# ML estimates (not simulated directly)

We ran ML-r2SCAN+rVV10 on monoclinic intermetallic Sr3RhZn3 (C2/m, #12) and found that its ΔE_f is -0.28 eV atom⁻¹. We ran ML-r²SCAN on monoclinic MnNa2Si3N6 (C2, #5) (temperature: 300) and found that its directionally averaged lattice thermal conductivity κ_l at 300 K for a monoisotopic composition (Peierls–Boltzmann equation, r2SCAN) is 19.0 W/m·K. When a (110)-oriented surface of tetragonal sodium nickel oxide Na2NiO2 (I4/mmm, #139) (from the bulk band edges) is calculated with ML-r2SCAN+U, the ionization potential (IP) is 5.19 eV. When Eu on the La site in monoclinic barium lanthanum silver sulfide Ba2LaAg5S6 (C2/m, #12) (in the growth that favours it most) is calculated with ML-r2SCAN with HSE06 band edges (remark: further charges may be stable), the formation energy with the Fermi level at midgap is -0.08 eV. When C2/c Nb2O5(100) on R-3m LiRhO2(0001) is calculated with ML-r2SCAN+rVV10 with HSE06 band edges, the valence band offset E_v(Nb2O5) − E_v(LiRhO2) is -2.90 eV. When I on Se's site in TlPt2Se3 (P-3m1) is calculated with ML-DD-RSH-CAM (remark: further charges may be stable), the (1+/0) charge transition level above the VBM is 0.69 eV. When HfPtZn2 (Fm-3m) is calculated with ML-r²SCAN, the ΔE_f is -0.55 eV atom⁻¹. We ran ML-HSE06 on a vacant As site in tetragonal BeSiAs2 (I-42d, #122) (remark: further charges may be stable) and found that its (1+/0) charge transition level above the VBM is 0.67 eV.